Compound & Symmetry & System & Theory & Estimated band gap at the surface [eV] \\
\hline
(0 1 0) Sr2Mn3O3Se2 surface & Pbam, #55 & - & ML-DFT (r2SCAN) & 1.17 \\
BaV2O6 & C2/m & (20-1) surface & ML-DFT (r2SCAN) & 2.77 \\